Surrogate-model predictions for materials that may not exist (not first-principles results)

Calculations on a ScTa3N3(10-10) slab in P3, no. 143 with ML-PBEsol yield a work function of 3.56 eV.